Surrogate-model predictions

With surrogate HSE06, we obtain for the Mg_C-O_i complex in 4H-SiC (remark: shallow levels aren't counted) a ε(+1/0) − E_V of 1.12 eV. With surrogate HSE06, we obtain for a single Ta atom replacing Hf paired with the Ca-on-Hf substitution at nearest-neighbour distance in HfO2 in Pca21 (remark: shallow levels aren't counted) a transition level above valence band (+1/-1) of 1.03 eV.